Values estimated by a neural network for possibly hypothetical materials (not simulated directly)

With ML-r2SCAN, we obtain for SiTc4NiB2O16 (space group P1) a conduction-band effective mass of 6 m₀.
Calculations on Rb$_{2}$ZrBr$_{5}$Cl (space group #107) with ML-r2SCAN+rVV10 yield a conduction-band effective mass of 1.6 m₀.
With ML-r2SCAN+rVV10, we obtain for Cu$_{2}$PtBr$_{6}$ (space group #148) a conduction-band effective mass of 1.4 m₀.
Calculations on NaBiO$_{2}$ (space group #11) with ML-r2SCAN+rVV10 yield a conduction-band effective mass of 0.5 m₀.
With ML-r2SCAN+rVV10, we obtain for C15H11CrNO3 (space group P-1) a conduction-band effective mass of 10 m₀.
Calculations on Y$_{2}$BiScS$_{6}$ (space group #73) with ML-r2SCAN+rVV10 yield a conduction-band effective mass of 1.0 m₀.
Calculations on Sr(OH)Br (space group #186) with ML-r2SCAN yield a conduction-band effective mass of 0.4 m₀.
Calculations on CsKTlCl3 (space group P21/m) with ML-r2SCAN+rVV10 yield a conduction-band effective mass of 1.0 m₀.
With ML-r2SCAN+U+rVV10, we obtain for Mn$_{2}$CrGaCl$_{4}$O$_{4}$ (space group #14) a conduction-band effective mass of 12 m₀.
Calculations on LaTa$_{3}$O$_{9}$ (space group #11) with ML-r2SCAN yield a conduction-band effective mass of 1.0 m₀.
Calculations on Rb8Se8S3O21F8 (space group P2/c) with ML-r2SCAN yield a conduction-band effective mass of 3 m₀.
With ML-r2SCAN+rVV10, we obtain for SrPb$_{2}$SeS$_{2}$ (space group #71) a conduction-band effective mass of 0.27 m₀.